Predictions of a model fitted to DFT for materials that may not exist (not simulated directly):

formula  space group  case  theory  remark  result
Bi12SnO20  I23, cubic  Pb_Bi defect  an ML model of the study of a defect (r²SCAN, against HSE06's band edges)  further charges may be stable  defect formation energy at mid-gap under the most favorable growth conditions 0.31 eV
cuprous iodide (CuI)  F-43m, cubic  Te_I defect  an ML model of the study of a defect (r²SCAN, against HSE06's band edges)  further charges may be stable  defect formation energy at mid-gap under the most favorable growth conditions 0.00 eV
In5SnSb3Te  P1, triclinic  H_i defect  an ML model of the study of a defect (r²SCAN+rVV10, against HSE06's band edges)  further charges may be stable  defect formation energy at mid-gap under the most favorable growth conditions 1.37 eV
AgZn3GaS5  P1, triclinic  Va_Ag defect, under the most favorable growth conditions for the defect  ML-r²SCAN with HSE06 band edges  further charges may be stable  ΔHf (EF = E_VBM + Eg/2) 0.06 eV
Ca3TeS6  P2_1/c, monoclinic  Ca_i defect, under the most favorable growth conditions for the defect  ML-r²SCAN with HSE06 band edges  further charges may be stable  ΔHf (EF = E_VBM + Eg/2) 2.62 eV
boron monophosphide (BP)  P6_3mc, hexagonal  Al_P defect, under the most favorable growth conditions for the defect  ML-r²SCAN with HSE06 band edges  further charges may be stable  ΔHf (EF = E_VBM + Eg/2) 3.09 eV
VLiSe2  R3m, rhombohedral  Pr_Li defect, under the most favorable growth conditions for the defect  ML-r²SCAN+rVV10 with HSE06 band edges  further charges may be stable  ΔHf (EF = E_VBM + Eg/2) 1.41 eV
AgGa5S8  F-43m, cubic  F_S defect  an ML model of the study of a defect (r²SCAN, against HSE06's band edges)  further charges may be stable  defect formation energy at mid-gap under the most favorable growth conditions -0.25 eV